# Predictions of a model fitted to DFT for possibly hypothetical materials (not simulated directly)

[ML-r2SCAN+rVV10 with HSE06 band edges] film of ZrC (100) on Lu2WO6 (001) (remark: this method failed a lab check): electron Schottky barrier = 1.2 eV
[ML-r2SCAN+rVV10 with HSE06 band edges] film of Co2Si (001) on InAs (111)A (remark: this method failed a lab check): electron Schottky barrier = -0.1 eV